Surrogate-model predictions

| Formula | Space group | Case | Functional | Remark | Result |
|---|---|---|---|---|---|
| diamond (C) | - | Be_C–Pt_C complex | estimated HSE | - | pair binding energy (energy cost of separating the pair) for (Be_C-Pt_C)′ from Be_C′ + Pt_C× 3.91 eV |
| wurtzite ZnO | P63mc | Li on Zn's site next to interstitial Fe | ML-HSE | - | pair binding energy (energy cost of separating the pair) for EF = Ev + Eg/2 1.81 eV |
| c-BN | - | As_B–Li_B complex | ML-HSE | - | pair binding energy (energy cost of separating the pair) for neutral defects 7.81 eV |
| baddeleyite-type HfO2 | - | Fe_Hf–Mg_Hf complex | ML-predicted HSE | - | pair binding energy (energy cost of separating the pair) for (Fe_Hf-Mg_Hf)× from Fe_Hf× + Mg_Hf× 0.7 eV |
| m-ZrO2 | - | F_O–Ni_i complex | ML-estimated HSE | - | pair binding energy (energy cost of separating the pair) for Fermi level at the host's own trapped hole's level -1.07 eV |
| ZnTe | - | C_i migration, charge state 0 | ML-predicted r²SCAN | - | migration barrier 0.61 eV |
| alpha-quartz SiO2 | P3221 | Br on O's site next to Hf on Si's site | ML-predicted HSE | - | pair binding energy (energy cost of separating the pair) for n-type limit, EF = Ec 0.81 eV |
| AlN | - | Be_Al–C_i complex | surrogate HSE | shallow levels aren't counted | (0/1-) acceptor level above the valence band 3.24 eV |
| α-Al2O3 | R-3c | Ti on Al's site next to interstitial Ni | estimated HSE | - | pair binding energy (energy cost of separating the pair) for (Ti_Al-Ni_i)′′ from Ti_Al′ + Ni_i′ 0.66 eV |
| GaN | - | Nb_Ga–N_i complex | estimated HSE | shallow levels aren't counted | (2+/1+) double donor level above the valence band 1.12 eV |
| bixbyite In2O3 | - | C_In–Mo_In complex | ML-HSE | shallow levels aren't counted | (3+/2+) triple donor level above the valence band 2.09 eV |
| rutile GeO2 | P42/mnm | interstitial Be next to interstitial H | surrogate HSE | - | pair binding energy (energy cost of separating the pair) for (Be_i-H_i)••• from Be_i•• + H_i• -0.56 eV |
| anatase TiO2 | - | Ni_Ti–O_i complex | ML-estimated HSE | - | pair binding energy (energy cost of separating the pair) for (Ni_Ti-O_i)•• from Ni_Ti× + O_i•• 0.52 eV |
| SnO | P4/nmm | C migration by the vacancy mechanism, tetragonal, on O's site, paired with a vacancy of O, charge 0 | ML-r²SCAN | - | migration barrier 1.5 eV |
| cuprite (Cu2O) | - | Sb_Cu–W_Cu complex | ML-HSE | - | pair binding energy (energy cost of separating the pair) for neutral defects 0.29 eV |
| Ge | - | Si_Ge–Cl_i complex | ML-estimated HSE | - | pair binding energy (energy cost of separating the pair) for (Si_Ge-Cl_i)× from Si_Ge× + Cl_i× 0.22 eV |
| 4H-SiC | P6_3mc | Ni_i migration, charge state +2 | ML-predicted r²SCAN | - | migration barrier 2.32 eV |
| zinc-blende SiGe | - | Co_Ge–O_Si complex, chemically ordered alloy | ML-HSE | - | pair binding energy (energy cost of separating the pair) for neutral defects 1.16 eV |
| β-Ga2O3 | C2/m | Ga_i–Ga_i complex | estimated HSE | - | pair binding energy (energy cost of separating the pair) for neutral defects 0.69 eV |
| HfZrO4 | Pc | Ag_Hf–Be_Zr complex, chemically ordered alloy | ML-predicted HSE | shallow levels aren't counted | (3-/4-) transition level above the valence band 2.2 eV |
| InGaZnO4 | P2/m | Sc on In's site next to a vacancy of O, an ordered alloy | ML-predicted HSE | - | pair binding energy (energy cost of separating the pair) for neutral defects -0.22 eV |
| InP | - | Mo_In–V_In complex | surrogate HSE | shallow levels aren't counted | (1+/0) donor level above the valence band 0.26 eV |
| zinc-blende ZnS | F-43m | Ta_i migration, charge state +2 | ML-predicted r²SCAN | - | migration barrier 1.16 eV |
| AlAs | - | migration of the Sr_Al–V_Al pair, charge state -4 | ML-predicted r²SCAN | - | migration barrier 2.3 eV |